# Approximate values from a learned model for real and hypothetical materials (not simulated directly)

* La2Zr3SbTe3N3 (space group P1, no. 1): ML-HSE06 predicted band gap 0.61 eV
* BeNiO3 (space group R-3, no. 148): ML-DD-r2SCANH with spin-orbit coupling predicted band gap 2.47 eV
* Ni2InBi3 (space group Cmcm): ML-HSE06 predicted band gap 0.00 eV
* KYMnWO6 (space group P21): ML-HSE06 predicted band gap 3.43 eV
* Bi3NiO7 (space group C2221): ML-HSE06 predicted band gap 0.00 eV
* Ba6Sr7Fe10Ni8O40 (space group P-1, no. 2): ML-HSE06 predicted band gap 0.00 eV
* Nd4Ti18Ag4Te3S36 (space group P-6m2, no. 187): ML-HSE06 (remark: 4f levels left out) predicted band gap 0.00 eV
* CaY8Te2Pd7Se21 (space group P63/mmc, no. 194): ML-HSE06+D3 predicted band gap 0.20 eV